Task: estimate the ML-DFT-r2SCAN result for Gd3Mn2In4Hg5 (P4/mmm).
Answer: predicted band gap Eg 0.00 eV

Task: estimate the ML model of a dielectric-dependent hybrid+SOC result for the PbZrO₃/LaScO₃ heterojunction, coherently strained to (001)-oriented PbHf₀.₂₅Sn₀.₇₅O₃ (remark: this method failed a lab check).
Answer: Ev(PbZrO₃) - Ev(LaScO₃) 0.82 eV

Task: estimate the ML-DFT-r2SCAN result for HfLaN (I4₁md).
Answer: E_form -1.14 eV per atom

Task: estimate the ML-r2SCAN+rVV10 result for ilmenite-type ZnTiO₃(101̄4) with a Rh(001) overlayer (remark: this method failed a lab check).
Answer: ideal work of separation 1.62 J m⁻²